Surrogate-model predictions

{"compound": "diamond-cubic germanium", "system": "substitutional Pt paired with interstitial Na", "method": "surrogate HSE", "complex binding energy (Pt_Ge[0] + Na_i[1+] ⇌ (Pt_Ge–Na_i)[1+], > 0 is attractive) [eV]": 0.24}
{"compound": "ZrO2", "space_group": "P42/nmc", "system": "Ru migration by the interstitial mechanism, tetragonal, charge 0", "method": "surrogate HSE", "migration barrier [eV]": 1.68}
{"compound": "3C-SiC", "space_group": "F-43m", "system": "B on C's site next to Ba on Si's site", "method": "ML-predicted HSE", "remark": "shallow levels aren't counted", "(1+/3+) CTL above the VBM [eV]": 0.11}
{"compound": "hexagonal gallium(III) nitride", "system": "C-on-Ga substitution paired with a Zr-on-Ga substitution", "method": "surrogate HSE", "remark": "shallow levels aren't counted", "donor ionization energy (0/1+) [eV]": 0.22}
{"compound": "wurtzite zinc(II) oxide", "system": "Cl-on-O substitution paired with interstitial F", "method": "estimated HSE", "remark": "shallow levels aren't counted", "(0/1+) CTL above the VBM [eV]": 0.07}
{"compound": "zincblende zinc telluride", "space_group": "#216", "system": "interstitial vanadium diffusion, +1 charge state", "method": "surrogate HSE", "migration barrier [eV]": 0.92}
{"compound": "α-quartz SiO2", "space_group": "P3221", "system": "Lu on Si's site next to interstitial N", "method": "ML-predicted HSE", "complex binding energy (Lu_Si[0] + N_i[2+] ⇌ (Lu_Si–N_i)[2+], > 0 is attractive) [eV]": 1.88}
{"compound": "corundum (aluminium oxide)", "system": "La-on-Al substitution paired with interstitial Cu", "method": "ML-estimated HSE", "remark": "shallow levels aren't counted", "(1−/1+) CTL above the VBM [eV]": 7.01}
{"compound": "sinoite (disilicon dinitride oxide)", "system": "Ga-on-Si substitution paired with antisite N on the O sublattice", "method": "estimated HSE", "remark": "shallow levels aren't counted", "acceptor ionization energy (1−/0) [eV]": 1.67}
{"compound": "rocksalt magnesia", "system": "Be-on-Mg substitution paired with a Sc-on-Mg substitution", "method": "ML-estimated HSE", "remark": "shallow levels aren't counted", "acceptor ionization energy (1−/0) [eV]": 6.23}
{"compound": "hafnium dioxide", "space_group": "#29", "system": "Sr-on-Hf substitution paired with interstitial Fe", "method": "estimated HSE", "complex binding energy (Sr_Hf[2−] + Fe_i[2−] ⇌ (Sr_Hf–Fe_i)[4−], > 0 is attractive) [eV]": -0.07}
{"compound": "A-lanthanum(III) oxide", "system": "C-on-La substitution paired with a La vacancy", "method": "ML-estimated HSE", "remark": "shallow levels aren't counted", "(6−/4−) CTL above the VBM [eV]": 4.46}